alpha-chromium, dilute V impurity | ML-DFT-r2SCAN | solution energy relative to the elemental solute: 0.2 eV